Neural-network predictions for known or invented materials (not calculations):

ML-r2SCAN meta-GGA run on La3BO3N2 in Pnma, 300 K finished: isotopically pure lattice thermal conductivity = 2.91 W/(m K)